Q: What does ML-r²SCAN give for amorphous SiO2/HfO2 with an oxide layer of 50% B and 50% Gd, at 10.9×10¹⁴ cations/cm² (remark: a learned potential made the glass; this method failed a lab check; the HfO2 is largely crystalline)?
A: The Vth change is -0.315 V.

Q: What does ML-r²SCAN give for amorphous SiO2/HfO2 with a mixed-oxide dipole layer (50% Hg, 50% Eu) (remark: a learned potential made the glass; this method failed a lab check; the HfO2 is largely crystalline)?
A: The Vth change is -0.709 V.